# Approximate values from a learned model for possibly hypothetical materials (not first-principles results)

| formula | theory | remark | contact angle [degrees] |
|---|---|---|---|
| CoAl(110) on B2O3(01−11) (trigonal boria structure) | ML-r2SCAN+rVV10 | this method failed a lab check | 150 |
| Li-terminated γ-LiAlO2-type lithium aluminate (101) covered by rhodium (001) | ML-r2SCAN+rVV10 | this method failed a lab check | 134 |
| rutile-type zinc fluoride (110) covered by magnesium (0001) | ML-r2SCAN+rVV10 | this method failed a lab check | 58 |
| Sn(100) on Ta3N5(011) (pseudobrookite structure) | ML-r2SCAN+rVV10 | this method failed a lab check | 70 |